# Learned estimates of DFT results for possibly hypothetical materials (not first-principles results)

| Crystal | Symmetry | System | Method | Remark | Result |
|---|---|---|---|---|---|
| Y3AlSi3Ge | Cmcm | - | ML-DFT-r2SCAN | - | electrical resistivity at 300 K 32.2 micro-ohm cm |
| Fe0.8Ta0.2O1.11N0.12/In2AsP | - | - | ML-r²SCAN with hybrid band edges | a learned potential made the glass; this method failed a lab check | conduction band lineup (insulator measured from the semiconductor) 2.15 eV |
| Zr2NiSrO6 | C2/c | at T = 300 K | ML-r²SCAN+U | - | kL (no isotope scattering) 3.5 W m⁻¹ K⁻¹ |
| YSb contact to Ge (110) | - | - | ML-DFT-r2SCAN | - | interfacial energy σ 0.60 J m⁻² |